{"formula": "Cs4Pb8Sn", "sg": "I4mm", "xc": "ML-r2SCAN+rVV10", "remark": "without LO-TO splitting", "highest zone-center phonon frequency [cm-1]": 159}
{"formula": "monoclinic BaMo2(SeO4)3", "sg": "Cc", "xc": "ML-r2SCAN+U", "remark": "without LO-TO splitting", "highest zone-center phonon frequency [cm-1]": 935}
{"formula": "Y5Ag4", "sg": "Pnma", "xc": "ML-r²SCAN", "remark": "without LO-TO splitting", "highest zone-center phonon frequency [cm-1]": 169}
{"formula": "trigonal CsK2Sc(PO4)2", "sg": "P-3m1", "xc": "ML-r²SCAN", "remark": "without LO-TO splitting", "highest zone-center phonon frequency [cm-1]": 1159}
{"formula": "tetragonal Cu2CdTiTe4", "sg": "I-42m", "xc": "ML-HSE06+D3", "remark": "without LO-TO splitting", "highest zone-center phonon frequency [cm-1]": 280}
{"formula": "triclinic HfW4O12", "sg": "P-1", "xc": "ML-r2SCAN+U", "remark": "without LO-TO splitting", "highest zone-center phonon frequency [cm-1]": 905}
{"formula": "trigonal Ag2MnH6", "sg": "P-3", "xc": "ML-r2SCAN+U", "remark": "without LO-TO splitting", "highest zone-center phonon frequency [cm-1]": 1946}
{"formula": "tetragonal AgCu2SbSe4", "sg": "I-42m", "xc": "ML-r²SCAN", "remark": "without LO-TO splitting", "highest zone-center phonon frequency [cm-1]": 213}
{"formula": "monoclinic TiMn2Zn12Ni10Au5", "sg": "C2", "xc": "ML-r²SCAN", "remark": "without LO-TO splitting", "highest zone-center phonon frequency [cm-1]": 269}
{"formula": "monoclinic Cu2Ti3O8", "sg": "C2/m", "xc": "ML-HSEsol", "remark": "without LO-TO splitting", "highest zone-center phonon frequency [cm-1]": 743}
{"formula": "CrZrF6·4H2O", "sg": "P21/c", "xc": "ML-r2SCAN+U+rVV10", "remark": "without LO-TO splitting", "highest zone-center phonon frequency [cm-1]": 3634}
{"formula": "tetragonal Hf2TiSnGe2O12", "sg": "P-4", "xc": "ML-r2SCANh", "remark": "without LO-TO splitting", "highest zone-center phonon frequency [cm-1]": 823}
{"formula": "GaGeSi2N5", "sg": "Cm", "xc": "ML-r²SCAN", "remark": "without LO-TO splitting", "highest zone-center phonon frequency [cm-1]": 1002}
{"formula": "orthorhombic GaZr2TaO8", "sg": "Aea2", "xc": "ML-r²SCAN", "remark": "without LO-TO splitting", "highest zone-center phonon frequency [cm-1]": 821}
{"formula": "RuSb", "sg": "Pnma", "xc": "ML-r²SCAN", "remark": "without LO-TO splitting", "highest zone-center phonon frequency [cm-1]": 234}
{"formula": "tetragonal ordered Ga0.75Al0.25N", "sg": "P-4m2", "xc": "ML-r2SCANh", "remark": "without LO-TO splitting", "highest zone-center phonon frequency [cm-1]": 738}
{"formula": "triclinic BaZn3Mn4O12", "sg": "P1", "xc": "ML-r2SCAN+U", "remark": "without LO-TO splitting", "highest zone-center phonon frequency [cm-1]": 708}
{"formula": "SrCuCrS3", "sg": "Cmcm", "xc": "ML-r²SCAN", "remark": "without LO-TO splitting", "highest zone-center phonon frequency [cm-1]": 333}
{"formula": "monoclinic Zn2SiS2", "sg": "Cm", "xc": "ML-r²SCAN", "remark": "without LO-TO splitting", "highest zone-center phonon frequency [cm-1]": 474}
{"formula": "triclinic La10Te12Se5S5O8", "sg": "P-1", "xc": "ML-r2SCAN+rVV10", "remark": "without LO-TO splitting", "highest zone-center phonon frequency [cm-1]": 529}
{"formula": "monoclinic RbCaAlO3", "sg": "C2/c", "xc": "ML-r2SCAN0", "remark": "without LO-TO splitting", "highest zone-center phonon frequency [cm-1]": 862}
{"formula": "rhombohedral Na4ZnAs2", "sg": "R-3m", "xc": "ML-r2SCAN+rVV10", "remark": "without LO-TO splitting", "highest zone-center phonon frequency [cm-1]": 334}
{"formula": "cubic Mg3RuO4", "sg": "I-43m", "xc": "ML-r²SCAN", "remark": "without LO-TO splitting", "highest zone-center phonon frequency [cm-1]": 612}
{"formula": "orthorhombic Ba3SrZr2Ru2O12", "sg": "Pmmn", "xc": "ML-r²SCAN", "remark": "without LO-TO splitting", "highest zone-center phonon frequency [cm-1]": 802}
{"formula": "Ba3Co2O5", "sg": "Immm", "xc": "ML-r2SCAN+U", "remark": "without LO-TO splitting", "highest zone-center phonon frequency [cm-1]": 520}
{"formula": "triclinic GaMo3O6", "sg": "P-1", "xc": "ML-r²SCAN", "remark": "without LO-TO splitting", "highest zone-center phonon frequency [cm-1]": 700}
{"formula": "monoclinic Ca5AgO6", "sg": "C2/m", "xc": "ML-r²SCAN", "remark": "without LO-TO splitting", "highest zone-center phonon frequency [cm-1]": 479}
{"formula": "orthorhombic RbV(HPO3)2", "sg": "Cmc2_1", "xc": "ML-r²SCAN", "remark": "without LO-TO splitting", "highest zone-center phonon frequency [cm-1]": 2520}
{"formula": "rhombohedral NaErO2", "sg": "R-3m", "xc": "ML-HSE", "remark": "without LO-TO splitting", "highest zone-center phonon frequency [cm-1]": 511}
{"formula": "monoclinic Sr3LaWN5", "sg": "P2_1/m", "xc": "ML-r²SCAN", "remark": "without LO-TO splitting", "highest zone-center phonon frequency [cm-1]": 883}
{"formula": "K2Ga2Sb2O7", "sg": "P-3m1", "xc": "ML-r²SCAN", "remark": "without LO-TO splitting", "highest zone-center phonon frequency [cm-1]": 912}
{"formula": "cubic zinc nitrate", "sg": "Pa-3", "xc": "ML-r²SCAN", "remark": "without LO-TO splitting", "highest zone-center phonon frequency [cm-1]": 1481}